Estimates, from a fitted model

Reminder to self: ML-estimated IP of Na₂CsP = 1.51 electronvolts.